Wherever a method is named below, the value is a machine-learned estimate of what it would give, not a calculation or measurement. Some random noise has been added.

Note that the estimated HSE06 E_bind (positive means attraction) for neutral pair from neutral constituents for a pair made of platinum substituting for zirconium and lithium substituting for zirconium in zircon-type ZrSiO4 is about 1.5 eV.
Question: For a substitutional calcium atom adjacent to a fluorine interstitial defect in silicon-I, what is the complex binding energy for neutral defects (energy released on pairing) in estimated HSE06? Answer: 2.25 eV.
We consider substitutional boron at the Si (111) face beneath a layer of WNi4 (relaxed from COD 1523560) (remark: an idealized interface), for which the estimated r2SCAN minimum segregation energy (interface minus semiconductor interior, at the most favourable site) is -0.8 eV.
[estimated r2SCAN] The dopant segregation energy for antimony on a host lattice site at the interface that Ge (001) forms with Ru (remark: an idealized interface) is about -0.7 eV.
For the strontium–tungsten complex (Sr(Si)–W(Ge)) in zinc blende SiGe (F4̄3m, cubic, ordered mixed crystal), the estimated HSE06 binding energy (positive if they attract) (between neutral defects) is about 1.67 eV.
Property: pair binding energy (neutral pair from neutral constituents, isolated defects minus complex); system: the La_{Ge}–F_{i} center in diamond-cubic germanium; estimated HSE06 value: 1.9 eV.
Modelling the Ga_Si substitutional defect at an interface site in the a-La0.6Sc0.4O1.5/SiGe (001) stack (remark: an idealized interface; a learned potential made the glass) with estimated r2SCAN, one finds that the segregation energy (energy change on moving the dopant from inside the semiconductor to its most stable interface site) is 0.2 eV.
If estimated r2SCAN is used for an overlayer of TiN (001) on NbB (010) with oxygen at a dose of 4.8e14 cm^-2 at the buried interface (remark: not checked against measurements), the resulting relaxed separation work is 1.2 J m⁻².
[estimated r2SCAN] The segregation energy per atom (most stable interface position minus a position inside the semiconductor) for sulfur occupying one Si site at the buried interface of a-ScTaO4-covered SiGe (001) (remark: an idealized interface; a learned potential made the glass) is -2.1 eV.
For the segregation energy (negative when the best interface site is more stable than a site inside the semiconductor) for a substitutional gallium atom in the interfacial region of PtSi/Ge (110) (remark: an idealized interface), the estimated r2SCAN value is -0.8 eV.
With the estimated HSE06 functional, the interstitial binding energy (relative to the existing neutral cluster and a distant neutral interstitial, positive if bound) for an extra palladium atom between lattice sites bound to the In3V complex in Si-I works out to 2.0 eV.
In estimated HSE06, the pairing energy (neutral pair from neutral constituents, positive = bound) associated with H on a lattice site adjacent to Hf in an interstitial position in diamond cubic silicon (#227) is about 3.2 eV.
